Surrogate-model predictions

surrogate HSE06 predicts that a Na–Na defect pair (Na_Ga–Naᵢ) in beta-gallium(III) oxide has an Eb (Na_Ga (q = 0) + Naᵢ (q = +1) → (Na_Ga-Naᵢ) (q = +1), positive = bound) of 0.63 eV. estimated HSE06 gives a N–Sr defect pair (N_O–Sr_Ti) in anatase titania an Eb (N_O (q = -1) + Sr_Ti (q = -2) → (N_O-Sr_Ti) (q = -3), positive = bound) of -0.56 eV. surrogate HSE06 predicts that a F–Sn defect pair (F_C–Sn_C) in diamond (carbon) has an Eb (F_C (q = +1) + Sn_C (q = 0) → (F_C-Sn_C) (q = +1), positive = bound) of 3.68 eV. surrogate HSE06 predicts that Nb on In's site next to Ni on In's site in bixbyite In2O3 (Ia-3) has an Eb (neutral pair from neutral constituents, positive = bound) of 2.27 eV. ML-HSE06 predicts that a La–Mg defect pair (La_Ga–Mg_Ga) in wurtzite gallium(III) nitride (P6₃mc, No. 186) has an Eb (La_Ga (q = +1) + Mg_Ga (q = -1) → (La_Ga-Mg_Ga) (q = 0), positive = bound) of 0.65 eV. ML-estimated HSE06 gives a C–C defect pair (C_Si–C_Si) in beta-silicon nitride (P6₃/m, No. 176) an Eb (Fermi level at the valence band maximum, positive = bound) of 0.97 eV. surrogate HSE06 predicts that a C–Ga defect pair (C_As–Ga_As) in zinc-blende gallium(III) arsenide (F4̄3m, No. 216) has an Eb (C_As (q = -1) + Ga_As (q = 0) → (C_As-Ga_As) (q = -1), positive = bound) of 0.24 eV. ML-predicted HSE06 gives a W–vacancy defect pair (W_Cu–Va_Cu) in cuprite copper(I) oxide an Eb (neutral pair from neutral constituents, positive = bound) of 1.96 eV. ML-estimated HSE06 predicts that Na on Mg's site next to interstitial vanadium (V, which isn't a vacancy) in MgO (Fm-3m) has an Eb (Na_Mg (q = -1) + vanadiumᵢ (q = +1) → (Na_Mg-vanadiumᵢ) (q = 0), positive = bound) of 0.7 eV. ML-HSE06 predicts that an Al–F defect pair (Al_Ga–F_As) in CuAu-I ordered In₀.₅Ga₀.₅As (an ordered alloy) has an Eb (neutral pair from neutral constituents, positive = bound) of 0.53 eV. ML-predicted HSE06 predicts that a Fe–Mg defect pair (Fe_Ga–Mg_In) in IGZO (P2/m, No. 10) (an ordered alloy) has an Eb (Fe_Ga (q = +1) + Mg_In (q = 0) → (Fe_Ga-Mg_In) (q = +1), positive = bound) of 0.31 eV. ML-predicted HSE06 predicts that a Ti–Mn defect pair (Ti_Ge–Mnᵢ) in alpha-quartz germania has an Eb (Ti_Ge (q = 0) + Mnᵢ (q = +1) → (Ti_Ge-Mnᵢ) (q = +1), positive = bound) of 0.29 eV. estimated HSE06 predicts that a C–Li defect pair (C_O–Liᵢ) in zincite (zinc(II) oxide) has an Eb (C_O (q = +2) + Liᵢ (q = +1) → (C_O-Liᵢ) (q = +3), positive = bound) of -0.56 eV. estimated HSE06 gives O on Si's site next to P on Ge's site in zinc-blende SiGe (F-43m) (an ordered alloy) an Eb (neutral pair from neutral constituents, positive = bound) of 1.43 eV. ML-predicted HSE06 predicts that a Li–Mn defect pair (Li_Al–Mn_Al) in alpha-aluminum oxide (R3̄c, No. 167) has an Eb (Li_Al (q = -2) + Mn_Al (q = -1) → (Li_Al-Mn_Al) (q = -3), positive = bound) of -0.93 eV. ML-estimated HSE06 gives a Si–Y defect pair (Si_Ca–Y_Ca) in fluorite calcium fluoride an Eb (Si_Ca (q = -2) + Y_Ca (q = +1) → (Si_Ca-Y_Ca) (q = -1), positive = bound) of 1.35 eV. estimated HSE06 gives a C–vacancy defect pair (C_Sn–Va_Sn) in rutile stannic oxide (P4₂/mnm, No. 136) an Eb (C_Sn (q = 0) + Va_Sn (q = -4) → (C_Sn-Va_Sn) (q = -4), positive = bound) of 1.33 eV. ML-predicted HSE06 gives a Be–Na defect pair (Be_La–Na_La) in rhombohedral LAO (R3̄c, No. 167) an Eb (Fermi level in the middle of the gap, positive = bound) of -0.09 eV. surrogate HSE06 gives Ni on Si's site next to interstitial Co in 3C-SiC (F-43m) an Eb (Ni_Si (q = 0) + Coᵢ (q = +2) → (Ni_Si-Coᵢ) (q = +2), positive = bound) of 0.83 eV. ML-estimated HSE06 gives an O–Pt defect pair (O_Si–Pt_Si) in c-silicon an Eb (O_Si (q = 0) + Pt_Si (q = -1) → (O_Si-Pt_Si) (q = -1), positive = bound) of 1.92 eV. estimated HSE06 gives Br on O's site next to Ca on Hf's site in monoclinic HfO2 (P21/c) an Eb (Br_O (q = +1) + Ca_Hf (q = 0) → (Br_O-Ca_Hf) (q = +1), positive = bound) of 1.49 eV. ML-HSE06 gives an Y–Zn defect pair (Y_Hf–Zn_Hf) in hafnon (hafnium orthosilicate) an Eb (Y_Hf (q = -1) + Zn_Hf (q = -1) → (Y_Hf-Zn_Hf) (q = -2), positive = bound) of -0.11 eV. ML-estimated HSE06 predicts that a Ba–Cl defect pair (Ba_Zr–Clᵢ) in m-zirconium dioxide has an Eb (neutral pair from neutral constituents, positive = bound) of 1.74 eV. estimated HSE06 gives a Te–Na defect pair (Te_O–Naᵢ) in quartz (silicon dioxide) (P3₂21, No. 154) an Eb (Te_O (q = +2) + Naᵢ (q = +1) → (Te_O-Naᵢ) (q = +3), positive = bound) of -1.33 eV.